C7H18Br2N4OPdS [P-1], (1-11) surface | ML-r²SCAN | IP: 5.6 eV
SiCH₄S [Pbca, #61], (100) slab | ML-r²SCAN | IP: 5.9 eV
(010) LiOH·H$_2$O surface [C2/m] | ML-r2SCAN+rVV10 | IP: 6.0 eV
Mg2CdSe3 [I-4m2], (116) surface | ML-r2SCAN+rVV10 | IP: 6.3 eV
(010) NiAsP$_7$Rh$_7$O$_{24}$ surface [Ama2] | ML-r2SCAN+U | IP: 5.6 eV
(110) TiRu$_2$O$_6$ surface [P4$_2$/mnm] | ML-r²SCAN | IP: 5.9 eV
(001) RbSm(CO$_3$)$_2$ surface [C2/c] | ML-r2SCAN+rVV10 (remark: 4f levels left out) | IP: 6.3 eV
(0001) Sr$_2$Mg$_2$AuAs$_3$ surface [P6$_3$/mmc] | ML-r2SCAN+rVV10 | IP: 3.3 eV
(111) Rb$_2$Pb$_2$Se$_3$ surface [I2$_1$3] | ML-r2SCAN+rVV10 | IP: 3.8 eV
(11$\bar{2}$0) Ba$_3$Y$_4$O$_9$ surface [R3] | ML-r²SCAN | IP: 3.8 eV
(001) Ti$_2$ON$_2$ surface [I4$_1$/a] | ML-r²SCAN | IP: 5.8 eV
NaAlP2O7 [P21/c], (011) surface | ML-r²SCAN | IP: 7.1 eV
(001) Mg$_{14}$ZnMnO$_{16}$ surface [P4/mmm] | ML-r2SCAN+U | IP: 3.7 eV
ScO(OH) (scandium oxyhydroxide) [Cmc2$_1$], (010) surface | ML-r2SCAN+rVV10 | IP: 5.4 eV
Mn4Te3 [Pnnm], (010) surface | ML-r2SCAN+rVV10 | IP: 4.9 eV
(0001) CaAg$_2$Se$_2$ surface [P$\bar{3}$m1] | ML-r²SCAN | IP: 5.1 eV
(021) K$_2$ZnZrSe$_3$S surface [Cm] | ML-r2SCAN+rVV10 | IP: 4.7 eV
(310) NaAlS$_2$ surface [I4/mcm] | ML-r²SCAN | IP: 5.9 eV
ZnNiTiO4 [P4122], (001) surface | ML-r2SCAN+U | IP: 5.8 eV
(110) ordered CaSe$_{0.25}$S$_{0.75}$ surface [Pm$\bar{3}$m] | ML-r²SCAN | IP: 4.9 eV
(310) Al$_2$SiO$_5$ surface [Cmc2$_1$] | ML-r²SCAN | IP: 7.4 eV
Pb$_2$SiO$_4$ (lead orthosilicate) [P4$_2$/mbc], (110) surface | ML-r²SCAN | IP: 4.7 eV
(01$\bar{1}$5) Y$_3$Mg$_2$TiS$_8$ surface [R$\bar{3}$m] | ML-r²SCAN | IP: 4.3 eV
(11$\bar{2}$0) In$_3$Au$_3$Al$_{10}$P$_{12}$ surface [R3m] | ML-r²SCAN | IP: 5.1 eV
Sr5Nb4O15 [P-3m1], (0001) surface | ML-r2SCAN+rVV10 | IP: 5.5 eV
BaTiN2 [P4/nmm], (001) surface | ML-r2SCAN+rVV10 | IP: 1.9 eV
(100) GaBSe$_3$ surface [Cmc2$_1$] | ML-r2SCAN+rVV10 | IP: 5.8 eV
(11$\bar{2}$0) BiSc$_3$Ge$_{12}$Se$_{18}$ surface [R$\bar{3}$] | ML-r2SCAN+rVV10 | IP: 5.1 eV
(100) B$_2$AlP$_3$ surface [Cmc2$_1$] | ML-r²SCAN | IP: 5.7 eV
(100) Ba$_2$Cu$_2$ThS$_5$ surface [C2/m] | ML-r2SCAN+rVV10 | IP: 4.4 eV
(112) Pb$_4$CaS$_5$ surface [I4/mmm] | ML-r²SCAN | IP: 4.6 eV
(010) MgTiN$_2$ surface [Pmc2$_1$] | ML-r2SCAN+rVV10 | IP: 4.7 eV